Provenance: each value below was estimated by a machine-learned model emulating the named method, and none was calculated or measured. Some random noise has been added.

Q: What is the surrogate HSE06 interstitial trapping energy (energy before capture minus energy after, neutral charge states throughout) for an interstitial Zr atom added to a vacancy whose nearest neighbours include two Se in silicon? A: 2.4 eV.
When a vacancy whose nearest neighbours include three Sb in silicon after capturing the Sc_i defect is treated with surrogate HSE06, the incremental binding energy (separate cluster and interstitial minus the combined complex, all neutral) is 1.8 eV.
Estimated pair dissociation energy (energy needed to split the neutral pair into isolated neutral defects) for the nearest-neighbour pair of Ru occupying one Ge site and B on a host lattice site in Ge (surrogate HSE06): 0.3 eV.
Here the segregation energy per dopant atom for a single Li interstitial at the interface that Ge(111) forms with TaSi2 (remark: an idealized interface) is given by surrogate r2SCAN as -0.8 eV.
With the surrogate HSE06 functional, the pairwise binding energy for an interstitial N atom next to substitutional O on the As site in GaAs (F-43m) (remark: all defects neutral) works out to about 2.0 eV.
In this work, the segregation energy (best interface site versus semiconductor bulk, negative values favour pile-up) for one N atom in an interstitial position at the boundary between Si(001) and a film of amorphous Al0.6Ti0.4O1.7 (remark: an idealized interface; a learned potential made the glass) at the surrogate r2SCAN level is about -0.50 eV.
Modelling the Nb(110)/rock salt-type HfN(110) boundary decorated with H at a coverage of 0.91 ML (remark: not checked against measurements) with surrogate r2SCAN, one finds that the relaxed work of adhesion is 2.1 J/m2.
In the surrogate HSE06 description of the nearest-neighbour pair of Si substituting for W and an extra Ni atom on the monolayer in monolayer WS2, the pair binding energy (neutral charge states, negative if unbound) is 2.5 eV.
